Estimates, from a fitted model

Columns: ML-estimated band-gap energy [electron volts]; ML-estimated thermal conductivity [W/(m K)]; ML-estimated melting point [K]; ML-estimated atomic volume Ω [Å³]
rhombohedral Eu0.1Sc0.9CuTe2 (space group R3m) 0.61 1.5 1400 25
Mg0.97Ga1.8216Fe0.1584O4 4.20 8.0 2000 10.3
Ba3Y2O5Cl2 5.07 1.9 1900 20
Cu2GeSe0.7S2.3 1.52 1.5 1000 19.2
Ge2Ru 0.36 6.1 1500 15.3
Zn0.91Mn0.09O 3.31 11 1800 12.1
Ti0.8Sn0.2Se2 0.16 1.9 1300 23
Ca1.9Cu0.1Pd3O8 1.38 6.4 1500 12.5
NbSCl3 1.90 1.2 580 25
Cr2.04Se2.88O0.12 0.80 2.4 1400 19.2
CsTi1.9Yb0.1F7 4.41 1.3 1100 15.2
K2TaCuS4 2.93 1.2 1100 27
ZrSe1.98Fe0.17O0.02 0.43 1.9 1600 24
Cs2Sn(AsSe3)2 1.48 0.55 770 32
Na2Ni0.96Co0.04Ge2S6 (space group Fdd2) 2.09 1.4 950 22
Ca1.6Sr0.4MgSi2O7 6.94 2.0 1700 12.8
NdH3Cl2O8 7.01 1.3 590 12.3
Li2SiPbS4 2.65 1.3 1200 20
monoclinic K2Lu0.3Gd1.7Sb2Se9 (space group C2/m) 1.25 0.70 1100 28
BN4H4Cl2 (space group Pnma) 4.93 2.0 370 12.4
TiAgW2O8 2.68 1.7 1400 12.1
Se0.74Te0.26 1.36 1.4 590 28
NaMnBP2O8 5.89 2.2 1200 11.2
LiTi2N3 1.29 7.6 1900 10.3